Rough figures, taken from calculations and perturbed at random

Crystal & Symmetry & System & Functional & Binding energy E$_{b}$ for (Al$_{Hf}$–Y$_{Hf}$)′′ from Al$_{Hf}$′ + Y$_{Hf}$′ (positive = bound) [eV] \\
\hline
monoclinic HfO$_{2}$ & P2$_{1}$/c, #14 & Al–Y complex (Al$_{Hf}$–Y$_{Hf}$) & approximate HSE06 hybrid DFT & 0.1 \\